Values estimated by a neural network for known or invented materials

1. Au(001)/trigonal boria-type B2O3(01−11) stack: ML-r2SCAN+rVV10 (remark: this method failed a lab check) work of adhesion (at most twice the metal's surface energy) 0.342 J/m²
2. Pb(111)/scheelite-type CaMoO4(001) stack: ML-r2SCAN+rVV10 (remark: this method failed a lab check) work of adhesion (at most twice the metal's surface energy) 0.319 J/m²
3. CuAu(101)/calcite-type CaCO3(10−14) stack: ML-r2SCAN+rVV10 (remark: this method failed a lab check) work of adhesion (at most twice the metal's surface energy) 0.58 J/m²
4. Cu(001)/fluorite-type SrF2(110) stack: ML-r2SCAN+rVV10 (remark: this method failed a lab check) work of adhesion (at most twice the metal's surface energy) 0.494 J/m²
5. Zn(0001)/wurtzite-type ZnO(10−10) stack: ML-r2SCAN+rVV10 (remark: this method failed a lab check) work of adhesion (at most twice the metal's surface energy) 1.06 J/m²
6. V(110)/spinel-type ZnGa2O4(001) stack: ML-r2SCAN+rVV10 (remark: this method failed a lab check) work of adhesion (at most twice the metal's surface energy) 2.47 J/m²
7. Rh(111) on Mo-ended MoB2(0001) (rhombohedral MoB2 structure): ML-r2SCAN+rVV10 (remark: this method failed a lab check) work of adhesion (at most twice the metal's surface energy) 5.5 J/m²
8. TiAl(101)/B-type pentoxide-type Nb2O5(111) stack: ML-r2SCAN+rVV10 (remark: this method failed a lab check) work of adhesion (at most twice the metal's surface energy) 2.18 J/m²
9. Ir(001)/Sn-ended orthorhombic perovskite-type SrSnO3(010) stack: ML-r2SCAN+rVV10 (remark: this method failed a lab check) work of adhesion (at most twice the metal's surface energy) 2.37 J/m²
10. Cu(001)/matlockite-type BiOCl(001) stack: ML-r2SCAN+rVV10 (remark: this method failed a lab check) work of adhesion (at most twice the metal's surface energy) 0.51 J/m²
11. Ga(010)/rock salt-type LiCl(110) stack: ML-r2SCAN+rVV10 (remark: this method failed a lab check) work of adhesion (at most twice the metal's surface energy) 0.341 J/m²
12. K(110)/B-ended aluminium diboride-type HfB2(0001) stack: ML-r2SCAN+rVV10 (remark: this method failed a lab check) work of adhesion (at most twice the metal's surface energy) 0.261 J/m²
13. Y(0001) on Si-ended La2SiO5(010) (X1 oxyorthosilicate structure): ML-r2SCAN+rVV10 (remark: this method failed a lab check) work of adhesion (at most twice the metal's surface energy) 1.57 J/m²
14. TiAl(101)/spinel-type ZnAl2O4(001) stack: ML-r2SCAN+rVV10 (remark: this method failed a lab check) work of adhesion (at most twice the metal's surface energy) 1.35 J/m²
15. Ag(111) on Ga2O3(100) (β-gallia structure): ML-r2SCAN+rVV10 (remark: this method failed a lab check) work of adhesion (at most twice the metal's surface energy) 0.67 J/m²
16. W(110)/Hf-ended aluminium diboride-type HfB2(0001) stack: ML-r2SCAN+rVV10 (remark: this method failed a lab check) work of adhesion (at most twice the metal's surface energy) 5.4 J/m²